ML estimates (not simulated directly).

Bi₂O₃(010)/tetragonal BaTiO₃(110) stack; ML-r2SCAN+rVV10 (remark: this method failed a lab check); work of separation: 0.94 J/m²
CaₓPb₁₋ₓSnO₃ (x = 0.5)/KₓAg₁₋ₓTaO₃ (x = 0.5) interface on Sr₀.₅Pb₀.₅SnO₃(001); an ML model of a dielectric-dependent hybrid+SOC (remark: this method failed a lab check); electron barrier from the first layer into the second: -0.16 eV
amorphous Si64Sr31Ti5 oxynitride with 30% N; ML-r²SCAN (remark: a learned potential made the glass); formation energy: -2.48 eV/atom
InAs₁₋ₓPₓ (x = 0.25)/Hg₀.₅₆₂₅Cd₀.₄₃₇₅S₀.₇₅Te₀.₂₅ interface on InAs(001); ML-HSE06+SOC (remark: this method failed a lab check); hole barrier from the first layer into the second: 0.26 eV